Approximate values from a learned model for possibly hypothetical materials (not first-principles results).

According to ML-HSE06 hybrid DFT, the lanthanum osmium oxide La3OsO8 in P-1, #2 has a predicted minimum vertical gap between the valence and conduction bands of 1.47 eV.